VPtO -> ML-estimated Debye characteristic temperature: 319 K